{"formula": "crystalline HfNbC2 on top of amorphous HfO2, interfacial oxygen 7 nm⁻²", "xc": "ML-r2SCAN meta-GGA", "remark": "a learned potential made the glass", "work per unit area to separate the interface without relaxation [J/m²]": 2.9}
{"formula": "AlZr on top of amorphous Al2O3", "xc": "ML-r2SCAN meta-GGA", "remark": "a learned potential made the glass", "work per unit area to separate the interface without relaxation [J/m²]": 2.1}
{"formula": "largely disordered PbMg on top of amorphous HfO2", "xc": "ML-r2SCAN meta-GGA", "remark": "a learned potential made the glass", "work per unit area to separate the interface without relaxation [J/m²]": 1.8}
{"formula": "largely disordered Al3Y on amorphous HfSiO4", "xc": "ML-r2SCAN meta-GGA", "remark": "a learned potential made the glass", "work per unit area to separate the interface without relaxation [J/m²]": 1.9}